Machine-learning estimates, not calculations

Crystal & Symmetry & Case & Theory & Result \\
\hline
quartz-type GeO2 & - & complex formed by a substitutional magnesium impurity at the germanium site and a substitutional sulfur impurity at the oxygen site (MgGe–SO) & ML-HSE06 & binding energy of the complex (Mg_Ge^0 + S_O^0 ⇌ (Mg_Ge–S_O)^0, isolated defects minus complex) 2.74 eV \\
alpha-quartz SiO2 & P3221 & complex formed by a substitutional phosphorus impurity at the silicon site and the chromium interstitial (P_Si–Cr_i) & ML-predicted HSE06 & binding energy of the complex (n-type limit, EF = Ec, isolated defects minus complex) 0.97 eV \\
2H-WS2 & - & complex formed by a substitutional gallium impurity at the tungsten site and the oxygen interstitial (Ga_W–O_i) & surrogate HSE06 & binding energy of the complex (p-type limit, EF = Ev, isolated defects minus complex) 0.49 eV \\
C & Fd-3m & complex formed by selenium on a lattice site and the hydrogen interstitial (Se_C–H_i) & estimated HSE06 & binding energy of the complex (neutral pair from neutral constituents, isolated defects minus complex) 1.9 eV \\
bixbyite In2O3 & Ia-3 & complex formed by a substitutional hafnium impurity at the indium site and a substitutional tungsten impurity at the indium site (HfIn–WIn) & ML-estimated HSE06 & binding energy of the complex (Fermi level at the host's own trapped hole's level, isolated defects minus complex) -0.91 eV \\
magnesium oxide (MgO) & - & complex formed by a substitutional gallium impurity at the magnesium site and the carbon interstitial (Ga_Mg–C_i) & estimated HSE06 & binding energy of the complex (Ga_Mg^1+ + C_i^1- ⇌ (Ga_Mg–C_i)^0, isolated defects minus complex) 1.19 eV \\
hexagonal La2O3 & - & complex formed by a substitutional carbon impurity at the lanthanum site and a substitutional phosphorus impurity at the oxygen site (CLa–PO) & ML-predicted HSE06 & binding energy of the complex (C_La^1+ + P_O^5+ ⇌ (C_La–P_O)^6+, isolated defects minus complex) 2.41 eV \\
4H-SiC & P63mc & complex formed by a substitutional boron impurity at the carbon site and the cobalt interstitial (B_C–Co_i) & surrogate HSE06 & binding energy of the complex (B_C^0 + Co_i^2+ ⇌ (B_C–Co_i)^2+, isolated defects minus complex) 1.54 eV \\
BN & F-43m & complex formed by a substitutional beryllium impurity at the boron site and a substitutional silicon impurity at the nitrogen site (BeB–SiN) & ML-predicted HSE06 & binding energy of the complex (Be_B^1- + Si_N^3+ ⇌ (Be_B–Si_N)^2+, isolated defects minus complex) 3 eV \\
gallium arsenide (GaAs) & - & complex formed by a substitutional aluminum impurity at the gallium site and the iron interstitial (Al_Ga–Fe_i) & surrogate HSE06 & binding energy of the complex (neutral pair from neutral constituents, isolated defects minus complex) 0.08 eV \\
alpha-Al2O3 & R-3c & complex formed by a substitutional sulfur impurity at the oxygen site and the carbon interstitial (S_O–C_i) & ML-HSE06 & binding energy of the complex (S_O^0 + C_i^2- ⇌ (S_O–C_i)^2-, isolated defects minus complex) 0.49 eV \\
baddeleyite-type HfO2 & - & complex formed by a substitutional calcium impurity at the hafnium site and the carbon interstitial (Ca_Hf–C_i) & ML-predicted HSE06 & binding energy of the complex (Ca_Hf^2- + C_i^4+ ⇌ (Ca_Hf–C_i)^2+, isolated defects minus complex) 2.74 eV \\
zinc selenide (ZnSe) & - & complex formed by a substitutional phosphorus impurity at the zinc site and a selenium vacancy (PZn–VSe) & ML-estimated HSE06 & binding energy of the complex (p-type limit, EF = Ev, isolated defects minus complex) -0.46 eV \\
sinoite (Si2N2O) & - & complex formed by a substitutional carbon impurity at the nitrogen site and a substitutional sulfur impurity at the nitrogen site (CN–SN) & estimated HSE06 & binding energy of the complex (neutral pair from neutral constituents, isolated defects minus complex) 3.64 eV \\
ordered Hf0.5Zr0.5O2 & Pc & complex formed by a substitutional barium impurity at the zirconium site and a substitutional lanthanum impurity at the hafnium site (BaZr–LaHf), an ordered alloy & ML-estimated HSE06 & binding energy of the complex (Ba_Zr^2- + La_Hf^1- ⇌ (Ba_Zr–La_Hf)^3-, isolated defects minus complex) -0.06 eV \\
β-Ga2O3 & C2/m & Ca on Ga's site next to Mg on Ga's site & ML-estimated HSE06 & binding energy of the complex (Ca_Ga^1- + Mg_Ga^0 ⇌ (Ca_Ga–Mg_Ga)^1-, isolated defects minus complex) 0.22 eV \\